# Surrogate-model predictions for materials that may not exist

When Pt(111)/YTaO4(010) (M′-fergusonite structure) is calculated with ML-r2SCAN+rVV10 (remark: this method failed a lab check), the work of separation is 0.74 J/m².